Predictions of a model fitted to DFT (not calculations).

ML-r2SCAN and r2SCAN+rVV10 run on trigonal Au6TlRb3Se5 in P31m, no. 157 finished: static εr = 8.9